Machine-learning estimates, not calculations

| Crystal | Method | Remark | Ideal work of separation [J/m²] |
|---|---|---|---|
| Fe(110) on SrF2(110) (fluorite structure) | surrogate r²SCAN+rVV10 | this method failed a lab check: a work of adhesion's change between two substrates | 0.6 |
| hexagonal Ta4AlC3(0001)/tetragonal Hf3Te2(001) | surrogate r²SCAN+rVV10 | - | 1.6 |